Q: What does ML-r2SCAN+rVV10 give for ML PtSe2 on a Cu3Au(111) electrode?
A: The unrelaxed interfacial cleavage energy is 1.1 J/m2.

Task: estimate the ML-RPBE result for the (120) face of orthorhombic Fe4 Ga1 Pb1 (Amm2).
Answer: energy of adsorption of OH (GGA-RPBE) -0.3 eV

Q: What does ML-r2SCAN give for monoclinic O7 Se1 Zn2 Zr1 (P21)?
A: The r2SCAN-BTE orientationally averaged lattice thermal conductivity at 300 K in the isotopically pure limit is 1.6 W/mK.

Task: estimate the ML-r2SCAN result for Ba and Sr on each other's sites in BaSrSb2O6 (R3) (charge: 0).
Answer: antisite pair formation energy (nearby sites) -0.3 eV